Estimated by a model fitted to DFT

| crystal | case | functional | remark | E(+/0) - E_VBM [eV] |
|---|---|---|---|---|
| silicon-I | Ag(Si)-Zn(Si) complex | ML-predicted HSE | shallow levels aren't counted | 0.09 |